Estimates for ideal, clean interfaces

I4/mcm Pt3Ge(101) on Im-3m Mo(110) by ML-r²SCAN+rVV10 => work of separation per unit area 4.61 J m-2
Ni2Si(100)/NbSb2(001) interface by ML-r²SCAN+rVV10 => work of separation per unit area 3.37 J m-2
Mo2B(001)/CaHCl(001) interface by ML-r²SCAN+rVV10 (remark: this method failed a lab check: work of separation) => work of separation per unit area 0.57 J m-2
AlP(111)A/ZrS2(0001) interface by ML-r²SCAN+rVV10 => work of separation per unit area 0.77 J m-2
CaZrO3(001)/BAs(110) interface by ML-r²SCAN+rVV10 => work of separation per unit area 1.45 J m-2
ZrIr3(100)/SrZnF4(001) interface by ML-r²SCAN+rVV10 (remark: this method failed a lab check: work of separation) => work of separation per unit area 1.84 J m-2
Pt2Te3(0001)/Pt(110) interface by ML-r²SCAN+rVV10 => work of separation per unit area 2.09 J m-2
SrNbO3(100)/HoRh(110) interface by ML-r²SCAN+rVV10 => work of separation per unit area 2.47 J m-2
CoGe(100)/SiS2(110) interface by ML-r²SCAN+rVV10 (remark: this method failed a lab check: work of separation) => work of separation per unit area 0.53 J m-2
Li(110)/Al2SiO5(001) by ML-r²SCAN+rVV10 (remark: this method failed a lab check: a work of adhesion's change between two substrates) => interface separation energy 1.58 J m-2
Mo(110)/PdCoO2(01−12) by ML-r²SCAN+rVV10 (remark: this method has passed no lab check, and failed one on pairs that react) => interface separation energy 3.61 J m-2
Fd-3m Si(110) on Pm-3m K3AuO(110) by ML-r²SCAN+rVV10 => work of separation per unit area 0.83 J m-2